Estimated by a model fitted to DFT

argutite (GeO$_2$), complex of a F-on-O substitution and a Mn interstitial
functional: ML-estimated DFT-HSE06
remark: shallow levels aren't counted
(5+/4+) defect level above the top of the valence band: 0.2 eV